C$_{23}$Cl$_{27}$FO$_{4}$ in P1 / ML-r2SCAN+rVV10 / mean electron mass: 7.4 m_e
dipotassium tetratungstate in C2/m / ML-r2SCAN meta-GGA / mean electron mass: 0.97 m_e